Cs2Rb2HfTiTe3S3 in P-1, no. 2 / ML-r2SCAN+rVV10 / hole mass: 1.6 m0
C6H4N6 in P21/c, no. 14 / ML-r2SCAN+rVV10 / hole mass: 7 m0
Ag2VF(P2F7) in P21/c, no. 14 / ML-r2SCAN+U / hole mass: 18 m0
SrAl2Ge2O8 in P21/c, no. 14 / ML-r2SCAN / hole mass: 15 m0
Sr2CaP2 in Ibam, no. 72 / ML-r2SCAN+rVV10 / hole mass: 0.6 m0
HfAl(HF2)F4 in P-1 / ML-r2SCAN / hole mass: 8 m0
hafnium(IV) carbonate in I-42d, no. 122 / ML-r2SCAN / hole mass: 3 m0
Sr4SeS3 in Cmmm, no. 65 / ML-r2SCAN+rVV10 / hole mass: 0.9 m0
Cs2HfI2Br4 in Pmma, no. 51 / ML-r2SCAN+rVV10 / hole mass: 1.4 m0
Y3In5S12 in Pnnm, no. 58 / ML-r2SCAN / hole mass: 2.3 m0
CsK2PrSb2O6 in P-3m1, no. 164 / ML-r2SCAN+rVV10 / hole mass: 1.7 m0
Nb2Tc3Te10Cl15F10 in Pmn21, no. 31 / ML-HSE06 with spin-orbit coupling where it matters, averaged at 300 K / average hole effective mass (HSE06): 3.2 m0